Properties predicted by machine learning (not simulated directly).

In2Ga2SnTe2S2 (Pa-3) was studied in ML-r2SCAN with spin–orbit coupling, where its k-linear spin-splitting coefficient of the valence band equals 0.0612 eV Å.
Within ML-r2SCAN with spin–orbit coupling, C8H13ClN2O4Pb (No. 11) is found to have a k-linear spin-splitting coefficient of the valence band of 0.0000 eV Å.
Sr2BiSbO6 (No. 12) was studied in ML-r2SCAN with spin–orbit coupling, where its k-linear spin-splitting coefficient of the valence band equals 0.0000 eV Å.
BaIn2PtO5 (P-1) was studied in ML-r2SCAN with spin–orbit coupling, where its k-linear spin-splitting coefficient of the valence band equals 0.0000 eV Å.
Ba5Li6Ag4P10Se35 (C2/c) was studied in ML-r2SCAN with spin–orbit coupling, where its k-linear spin-splitting coefficient of the valence band equals 0.0000 eV Å.
Within ML-r2SCAN with spin–orbit coupling, LiLa2AgO2Se2 (No. 115) is found to have a k-linear spin-splitting coefficient of the valence band of 0.0949 eV Å.
Ra2SnS4 (No. 14) was studied in ML-r2SCAN with spin–orbit coupling, where its k-linear spin-splitting coefficient of the valence band equals 0.0000 eV Å.
K3Tl4InI8 (No. 166) was studied in ML-r2SCAN with spin–orbit coupling, where its k-linear spin-splitting coefficient of the valence band equals 0.0000 eV Å.